Surrogate-model predictions

ML-predicted r²SCAN+rVV10 gives Pt (110) [Fm-3m] on a PtGe2 (110) [Pnnm] substrate a work of interfacial separation of 3.75 J/m^2.

ML-predicted r²SCAN+rVV10 predicts that Fm-3m Cu(111) on P-3m1 Ag2F(01-11) has a work of interfacial separation of 1.99 J/m^2.

ML-predicted r²SCAN+rVV10 predicts that LaNi2 (100) [Fd-3m] on a Ta2Se (001) [P4/nmm] substrate has a work of interfacial separation of 1.25 J/m^2.

ML-predicted r²SCAN+rVV10 predicts that LaMg3 (111) [Fm-3m] on an YB12 (111) [Fm-3m] substrate has a work of interfacial separation of 3.96 J/m^2.

ML-predicted r²SCAN+rVV10 predicts that BeSe (111)A [F-43m] on a ZnS (10-10) [P6_3mc] substrate has a work of interfacial separation of 0.74 J/m^2.

ML-predicted r²SCAN+rVV10 predicts that TiSe2 (0001) [P-3m1] on a TiC (100) [Fm-3m] substrate has a work of interfacial separation of 0.68 J/m^2.

ML-predicted r²SCAN+rVV10 gives a RuAl (110)/CeO2 (111) stack (remark: this method failed a lab check: a work of adhesion's change between two substrates) a work of separation (WoS) of 2.02 J/m^2.

ML-predicted r²SCAN+rVV10 predicts that CoSn2 (100) [I4/mcm] on a GaTe (20-1) [C2/m] substrate (remark: this method failed a lab check: work of separation) has a work of interfacial separation of 0.36 J/m^2.

ML-predicted r²SCAN+rVV10 gives Pd4Se (100) [P-42_1c] on an ErMg (110) [Pm-3m] substrate a work of interfacial separation of 4.18 J/m^2.

ML-predicted r²SCAN+rVV10 gives Cu3PSe4 (010) [Pmn2_1] on a ZnS (10-10) [P6_3mc] substrate a work of interfacial separation of 0.54 J/m^2.

ML-predicted r²SCAN+rVV10 gives Al(001) on B2O3(01−11) (trigonal boria structure) (remark: this method failed a lab check: a work of adhesion's change between two substrates) a work of separation (WoS) of 0.21 J/m^2.

ML-predicted r²SCAN+rVV10 predicts that Ba3SiO5 (001) [I4/mcm] on a K2SnCl6 (100) [Fm-3m] substrate has a work of interfacial separation of 0.57 J/m^2.